Machine-learning estimates, not calculations

[estimated HSE06] 4H-SiC (P63mc), P_C-Pd_Si pair: binding energy of the +1 complex = 0.52 eV
[ML-predicted HSE06] polar orthorhombic HfO2 (Pca21), nearest-neighbor pair of an extra, interstitial sodium atom and carbon replacing a hafnium atom: complex binding energy, C_Hf(+1) + Na_i(+1) → C_Hf–Na_i(+2) = 0.92 eV